Surrogate-model predictions

At the ML-estimated HSE06 level, B on Hf's site next to interstitial Fe in monoclinic HfO2 (space group P21/c) (remark: shallow levels aren't counted) shows a transition level below conduction band (+1/0) of 2.76 eV.